Machine-learning estimates, not calculations

formula  symmetry  system  method  remark  result
monoclinic HfO2  P21/c  B on Hf's site next to F on O's site  surrogate DFT-HSE06  -  binding energy (isolated defects minus complex) for EF at midgap 0.89 eV
2H-WSe2  P63/mmc  interstitial Cl next to interstitial Fe  ML-estimated DFT-HSE06  shallow levels aren't counted  (+/0) donor level above the valence band 1.19 eV